At the ML-HSE06 hybrid DFT level, amorphous germanium lanthanum oxynitride (Ge0.55La0.45O0.925N0.567) (remark: a learned potential made the glass) shows a predicted gap with tail states of 3.70 eV.
According to ML-r2SCAN+rVV10, rhombohedral RuAg2NaCl6 [R-3] has an electron effective mass of 9.3 m_e.
According to ML-HSE06 hybrid DFT, the (101) surface of Tl6SeCl4 [P4/mnc] (from the bulk band edges) has an ionization potential of 4.98 eV.
According to ML-r2SCAN meta-GGA, cubic CdMg2O4 [Fd-3m] has a bulk modulus of 132 GPa.